Wherever a method is named below, the value is a machine-learned estimate of what it would give, not a calculation or measurement. Some random noise has been added.

Within the ML-predicted HSE06 hybrid DFT approximation, the full dissociation energy (cost of separating the cluster into a vacancy and individual dopants, all neutral) for the AsBV complex in Ge takes the value 1.5 eV.
The binding energy of the added interstitial obtained with ML-predicted HSE06 hybrid DFT for an extra F atom between lattice sites held at the Sn4V complex in diamond-cubic germanium (Fd-3m) (remark: all defects neutral) is 1.18 eV.
For a defect pair of an interstitial gold atom and an interstitial hydrogen atom in zinc-blende SiGe (F-43m, ordered alloy), the binding energy (positive if they attract) (between neutral defects) at the ML-predicted HSE06 hybrid DFT level of theory is 1.74 eV.
For La on Ge's site next to Zr on Si's site in zinc-blende SiGe (F-43m, an ordered alloy), the binding energy (positive if they attract) (between neutral defects) at the ML-predicted HSE06 hybrid DFT level of theory is 2.9 eV.
ML-predicted HSE06 hybrid DFT stepwise interstitial binding energy for the defect in diamond cubic Si (Fd-3m) made by adding the Li_i defect to the Bi4V cluster (remark: all defects neutral): about 0.7 eV.
The association energy (neutral pair from neutral constituents, positive = bound) obtained with ML-predicted HSE06 hybrid DFT for the Cd–Sr complex (Cd_{Si}–Sr_{Si}) in silicon is 1.86 eV.
Here the Eb (neutral defects, positive = bound) for the Mg_{Ge}–Zr_{Ge} complex in diamond-cubic germanium is given by ML-predicted HSE06 hybrid DFT as about 1.9 eV.
Using ML-predicted HSE06 hybrid DFT, we find that the Eb (neutral defects, positive means attraction) for the (Li_Si–In_Ge) defect complex in zinc blende Si0.5Ge0.5 (an ordered alloy) is about 1.26 eV.
For the Ta(Ge)–Cu(Si) pair in zinc-blende GeSi (ordered alloy), the association energy (neutral defects, positive means attraction) expected from ML-predicted HSE06 hybrid DFT is about 2.2 eV.
If ML-predicted HSE06 hybrid DFT is used for a carbon-on-silicon substitution adjacent to a calcium-on-silicon substitution in zinc blende Si₀.₅Ge₀.₅ (F4̄3m, #216, atomically ordered alloy), the resulting association energy (neutral pair from neutral constituents, positive = bound) is 0.2 eV.
In this work, the complex binding energy (neutral defects, isolated defects minus complex) for Pt<sub>i</sub>-Cu<sub>Ge</sub> in zinc blende Si<sub>0.5</sub>Ge<sub>0.5</sub> (F-43m, #216, ordered alloy structure) at the ML-predicted HSE06 hybrid DFT level is about 1.7 eV.
For the defect in Ge made by adding an interstitial Au atom to a cluster of three S substituted next to a vacancy, ML-predicted HSE06 hybrid DFT gives the interstitial binding energy (relative to the existing neutral cluster and a distant neutral interstitial, positive if bound) as about 2.7 eV.
ML-predicted HSE06 hybrid DFT | the complex formed when Ag at an interstitial site joins a dopant-vacancy complex of composition N4V in α-Ge | trap binding energy (last interstitial only, all species neutral, positive if trapped) | 2.3 eV
Going by ML-predicted HSE06 hybrid DFT, the total binding energy for the vacancy-dopant cluster Bi3SnV in Si (remark: all defects neutral) should be about 5.8 eV.
Going by ML-predicted HSE06 hybrid DFT, the complex binding energy (neutral defects, positive = bound) for Nb on Si's site next to interstitial Nb in diamond cubic Si (Fd-3m) should be 1.7 eV.
